* ZrScPO₄F₄ (C2/c): ML-DFT (r2SCAN) zero point energy 75 meV/atom